Approximate values: calculated results with some random noise added.

The predicted valence band lineup (MgS0.9375Se0.0625 measured from ZnSe) for the interface of MgSSe (Se content 6.25%) with ZnSe, strained to ZnSe (001), using approximate HSE06 with spin–orbit coupling, is -1.55 eV.
Modelling Al0.6875Ga0.3125P/In0.1875Al0.75Ga0.0625As on AlAs0.4375P0.5625(110) with approximate HSE06 with spin–orbit coupling, one finds that the valence band lineup (Al0.6875Ga0.3125P measured from In0.1875Al0.75Ga0.0625As) is about -0.62 eV.
If approximate HSE06 with spin–orbit coupling is used for the interface of InAlAs (In content 93.75%) with AlAsSb (Sb content 31.25%), strained to InP (001), the resulting valence band lineup (In0.9375Al0.0625As measured from AlAs0.6875Sb0.3125) is about 0.3 eV.
The approximate HSE06 with spin–orbit coupling value of the valence band lineup (Al0.875Ga0.125Sb measured from In0.6875Ga0.3125As0.4375Sb0.5625) for the interface of AlGaSb (Al content 87.5%) with In0.6875Ga0.3125As0.4375Sb0.5625, strained to GaSb (001) is about 0.00 eV.
